Compound, Functional, Remark, Result
amorphous Si6As32Te55S7 (at.%), ML-r²SCAN+D3, a learned potential made the glass, predicted E_gap (excl. tail states) 1.11 eV
amorphous Si0.63Mg0.37O1.49N0.09, ML-HSE06 hybrid DFT, a learned potential made the glass, predicted energy gap including band tails 4.87 eV
"amorphous SiO2–SrO–La2O3 (47 mol% SiO2, 43.7 mol% SrO, 9.3 mol% La2O3)", ML-r2SCAN meta-GGA, a learned potential made the glass, predicted energy gap including band tails 4.26 eV
amorphous Zn29Si16Se21S34 (at.%), ML-HSE06 hybrid DFT, a learned potential made the glass, predicted E_gap (excl. tail states) 3.15 eV
amorphous Si27Sb7Se66 (at.%), ML-HSE06 hybrid DFT, a learned potential made the glass, predicted E_gap (excl. tail states) 2.76 eV
amorphous Si0.65Y0.2La0.15O0.99N0.56, ML-HSE06 hybrid DFT, a learned potential made the glass, predicted energy gap including band tails 4.41 eV
amorphous Ge11As30Sb42Se17 (at.%), ML-r²SCAN+D3, a learned potential made the glass, predicted E_gap (excl. tail states) 1.10 eV
"amorphous SiO2–Sc2O3–Ta2O5 (78.8 mol% SiO2, 16.4 mol% Sc2O3, 4.8 mol% Ta2O5)", ML-r2SCAN meta-GGA, a learned potential made the glass, predicted energy gap including band tails 4.21 eV
amorphous Ge11As56Te33 (at.%), ML-r²SCAN+D3, a learned potential made the glass, predicted E_gap (excl. tail states) 1.13 eV
"amorphous La2O3–SiO2–Ta2O5 (34 mol% La2O3, 58.2 mol% SiO2, 7.8 mol% Ta2O5)", ML-r2SCAN meta-GGA, a learned potential made the glass, predicted energy gap including band tails 4.37 eV
amorphous As53La47 oxynitride with 40% N, ML-r2SCAN meta-GGA, a learned potential made the glass, predicted energy gap including band tails 2.66 eV
amorphous Si25Se63S12, ML-r²SCAN+D3, a learned potential made the glass, predicted E_gap (excl. tail states) 2.21 eV
"amorphous SiO2–Ta2O5–Al2O3 (83.7 mol% SiO2, 14 mol% Ta2O5, 2.3 mol% Al2O3)", ML-r2SCAN meta-GGA, a learned potential made the glass, predicted energy gap including band tails 4.03 eV
amorphous As23S77 (at.%), ML-r²SCAN+D3, a learned potential made the glass, predicted E_gap (excl. tail states) 2.20 eV
"amorphous Al2O3–SiO2–Y2O3 (32.6 mol% Al2O3, 58.2 mol% SiO2, 9.2 mol% Y2O3)", ML-HSE06 hybrid DFT, a learned potential made the glass, predicted energy gap including band tails 5.64 eV
amorphous Si14Sb15Te71, ML-HSE06 hybrid DFT, a learned potential made the glass, predicted E_gap (excl. tail states) 1.40 eV
amorphous Si0.95Sc0.05O1.07N0.6, ML-r2SCAN meta-GGA, a learned potential made the glass, predicted energy gap including band tails 3.24 eV
"amorphous SiO2–Al2O3–Sc2O3 (71 mol% SiO2, 23.9 mol% Al2O3, 5.2 mol% Sc2O3)", ML-r2SCAN meta-GGA, a learned potential made the glass, predicted energy gap including band tails 4.38 eV
amorphous Ga51Tm42Zn7 oxide, ML-r2SCAN meta-GGA, a learned potential made the glass, predicted energy gap including band tails 3.49 eV
amorphous Si0.46La0.43Al0.11O0.99N0.49, ML-HSE06 hybrid DFT, a learned potential made the glass, predicted energy gap including band tails 4.13 eV
amorphous Ga12As31Te21Se36 (at.%), ML-r²SCAN+D3, a learned potential made the glass, predicted E_gap (excl. tail states) 1.31 eV
amorphous Ba60As40 oxide, ML-r2SCAN meta-GGA, a learned potential made the glass, predicted energy gap including band tails 3.43 eV
amorphous Ga82Si18 (at.%), ML-r²SCAN+D3, a learned potential made the glass, predicted E_gap (excl. tail states) 1.78 eV
amorphous Si0.6La0.32Sc0.08O1.26N0.36, ML-HSE06 hybrid DFT, a learned potential made the glass, predicted energy gap including band tails 4.54 eV
amorphous Si0.88Mg0.12O1.39N0.33, ML-HSE06 hybrid DFT, a learned potential made the glass, predicted energy gap including band tails 4.83 eV
amorphous Sb91La9 oxide, ML-HSE06 hybrid DFT, a learned potential made the glass, predicted energy gap including band tails 3.52 eV
amorphous Al3Sb20Te67S10 (at.%), ML-HSE06 hybrid DFT, a learned potential made the glass, predicted E_gap (excl. tail states) 1.22 eV
amorphous Ga6Ge11Se83 (at.%), ML-HSE06 hybrid DFT, a learned potential made the glass, predicted E_gap (excl. tail states) 2.14 eV
"amorphous SiO2–MgO–Y2O3 (70.1 mol% SiO2, 26.8 mol% MgO, 3.1 mol% Y2O3)", ML-HSE06 hybrid DFT, a learned potential made the glass, predicted energy gap including band tails 5.64 eV
"amorphous GeO2–Ta2O5 (83 mol% GeO2, 17 mol% Ta2O5)", ML-r2SCAN meta-GGA, a learned potential made the glass, predicted energy gap including band tails 3.87 eV
amorphous Sb18As6Te68S8, ML-r²SCAN+D3, a learned potential made the glass, predicted E_gap (excl. tail states) 0.91 eV
amorphous Ga10Sb6Te49Se35 (at.%), ML-r²SCAN+D3, a learned potential made the glass, predicted E_gap (excl. tail states) 0.99 eV